Machine-learning estimates, not calculations

alpha-Al2O3 (R-3c), Mg on Al's site next to S on O's site by ML-HSE06 -> binding energy (positive if they attract) (Fermi level at mid-gap) 0.01 eV
beta-Ga2O3 (C2/m), Ag on Ga's site next to I on O's site by ML-estimated HSE06 (remark: shallow levels aren't counted) -> transition level above valence band (+1/0) 1.71 eV
wurtzite zinc(II) oxide, Na–Na complex (NaZn–NaZn) by estimated HSE06 -> binding energy (positive if they attract) (between neutral defects) -0.07 eV
HfO2 (Pca21), F on O's site next to P on Hf's site by surrogate HSE06 -> binding energy (positive if they attract) (Fermi level at the host's own trapped hole's level) 0.37 eV